{"formula": "Bi8Au", "sg": "I4/mmm", "xc": "ML-r2SCAN", "lowest plasma frequency [eV]": 6.36}
{"formula": "NiCuMo", "sg": "Imm2", "xc": "ML-r2SCAN", "lowest plasma frequency [eV]": 3.82}
{"formula": "V13LiO22", "sg": "Cmcm", "xc": "ML-r2SCAN+U", "lowest plasma frequency [eV]": 0.21}
{"formula": "Al2Ag2Pr", "sg": "P4/nmm", "xc": "ML-r2SCAN", "lowest plasma frequency [eV]": 4.39}
{"formula": "ReLaC2", "sg": "Pnma", "xc": "ML-r2SCAN", "lowest plasma frequency [eV]": 1.91}
{"formula": "Ga2NiBa8", "sg": "C2/m", "xc": "ML-r2SCAN", "lowest plasma frequency [eV]": 1.12}
{"formula": "Al2CaBa2Si2", "sg": "Immm", "xc": "ML-r2SCAN", "lowest plasma frequency [eV]": 0.66}
{"formula": "TeCu2Zn", "sg": "R-3m", "xc": "ML-r2SCAN", "lowest plasma frequency [eV]": 2.83}